Estimated by a model fitted to DFT

formula; symmetry; case; functional; remark; result
β-Ga2O3; -; complex of C in place of one O atom and Ga at an O site; surrogate HSE06; shallow levels aren't counted; transition level above valence band (+7/+5) 1.24 eV
alpha-SnO; P4/nmm; Cd on Sn's site next to F on O's site; estimated HSE06; shallow levels aren't counted; transition level above valence band (+1/-1) 0.17 eV
HfZrO4; Pc; La on Hf's site next to Sr on Zr's site, an ordered alloy; ML-estimated HSE06; shallow levels aren't counted; transition level for 0/-1 relative to the VBM 0.86 eV
m-ZrO2; -; F interstitial beside substitutional Cu on the Zr sublattice; ML-HSE06; shallow levels aren't counted; transition level for -2/-3 relative to the VBM 2.67 eV
polar orthorhombic HfO2; -; As on Hf's site next to Cu on Hf's site; ML-predicted HSE06; shallow levels aren't counted; thermodynamic charge transition level (-2/-4) from the valence band 3.86 eV
zinc-blende InP; F-43m; interstitial H directly beside a single Cu interstitial; ML-predicted HSE06; shallow levels aren't counted; +2/0 level relative to the VBM 0.8 eV
α-Al₂O₃; R3̄c; complex of vanadium in an interstitial position and P at the O position; ML-HSE06; shallow levels aren't counted; transition level above valence band (0/-1) 6.86 eV
zircon-type HfSiO4; -; complex of a La atom occupying a Hf site and a vacancy on the O site; ML-predicted HSE06; shallow levels aren't counted; -1/-2 level relative to the VBM 6.66 eV
3C-SiC; -; O on the C site beside F on the Si site; surrogate HSE06; shallow levels aren't counted; ε(+3/+2) referenced to the valence band edge 0.39 eV
wurtzite BeO; P63mc; Cu on Be's site next to interstitial Co; surrogate HSE06; shallow levels aren't counted; ε(+3/+2) − E_V 0.24 eV
zinc-blende ZnS; -; La on Zn's site next to a vacancy of Zn; estimated HSE06; shallow levels aren't counted; thermodynamic +1/-1 level above the valence band 0.67 eV
hexagonal La2O3; P-3m1; interstitial Cr atom as a nearest neighbour of Hf at a site normally held by La; ML-HSE06; shallow levels aren't counted; transition level above valence band (+3/+2) 2.81 eV
zircon, ZrSiO4; -; one N atom in place of a host O atom in the first coordination shell of one Ge atom in place of a host Zr atom; ML-HSE06; shallow levels aren't counted; position of the -1/-3 level above the VBM 5.26 eV
diamond-cubic Ge; Fd-3m; Zn_Ge-Zn_Ge pair; estimated HSE06; shallow levels aren't counted; transition level above valence band (-1/-2) 0.15 eV
rutile TiO2; -; Li_i defect directly beside C at an interstitial site; ML-estimated HSE06; shallow levels aren't counted; +2/+1 ionization level above the VBM 2.54 eV
diamond cubic Si; -; interstitial Cl next to interstitial Cr; ML-HSE06; shallow levels aren't counted; thermodynamic charge transition level (+2/+1) from the valence band 0.28 eV